Neural-network predictions for possibly hypothetical materials.

[ML-r²SCAN] Cd2 Ga6 O12 Pb1 (Ama2, no. 40): hole mass = 6 m_e
[ML-r²SCAN] La2Y6Mg9Pt11 (Cmm2): shear modulus = 31 GPa
[ML-r2SCAN and HSE06] CuTeO4·H2O (P-1): electronic permittivity = 3.4
[ML-r2SCAN+rVV10] Cs9RbAg5Bi3Sb2 (P-1): hole mass = 4 m_e
[ML-r2SCANh] Sn6MnO8 (Cmm2) (remark: without LO-TO splitting): highest zone-center phonon frequency = 633 cm-1
[ML-r²SCAN] Bi1 Cr1 Ge1 O4 (P2₁/c, no. 14): static dielectric constant = 16
[ML-r²SCAN] Mn1 P2 Rh2 (P3̄m1, no. 164): plasma frequency = 3.8 eV
[ML-r²SCAN] Bi1 Cs8 Na1 O12 Pb6 (R3, no. 146), temperature: 300: mean lattice thermal conductivity with one isotope of each element at 300 K by the Boltzmann equation in r2SCAN = 0.6 W/(m K)